These calculated values have been blurred a little, so none is exact.

Result for Hf migration by the vacancy mechanism in SnO2 (P42/mnm, rutile, on Sn's site, paired with a vacancy of Sn, charge -4) (remark: r2SCAN's barrier changed by -0.36 eV from the smaller supercell to the larger, so it may not be converged in the cell's size), approximate DFT-HSE06 level, top of the highest hop in which the guest moves: 2.85 eV.
The value we adopt for the approximate DFT-r2SCAN top of the highest hop in which the guest moves of the As–vacancy pair moving on the Si sublattice in 4H-silicon carbide (q=-2, unpaired electrons: 1) is about 2.50 eV.
In the case of the Mg–vacancy pair moving on the Nb sublattice in bcc niobium, the top of the highest hop in which the guest moves from approximate DFT-r2SCAN is 0.13 eV.
According to approximate DFT-r2SCAN, the top of the highest hop in which the guest moves for the Al–vacancy pair moving on the Zr sublattice in monoclinic zirconia (q=-5) (remark: The guest and the vacancy have formal charges of one sign, so they may repel, and be kept together only by the definition) equals about 1.1 eV.
Turning to the O–vacancy pair moving on the C sublattice in 4H-silicon carbide (q=+2), the approximate DFT-HSE06 top of the highest hop in which the guest moves amounts to about 2.26 eV.
We report the approximate DFT-HSE06 top of the highest hop in which the guest moves for F migration by the vacancy mechanism in In2O3 (Ia-3, bixbyite, on O's site, paired with a vacancy of O, charge +3) (remark: The guest and the vacancy have formal charges of one sign, so they may repel, and be kept together only by the definition) as about 0.70 eV.
